Learned estimates of DFT results for materials that may not exist (not simulated directly)

With an ML model of a dielectric-dependent hybrid + SOC, we obtain for the KNbO$_3$/SrHfO$_3$ heterojunction grown on KTaO$_3$(001) (remark: this method failed a lab check) a band offset VBM(KNbO$_3$) − VBM(SrHfO$_3$) of 0.4 eV.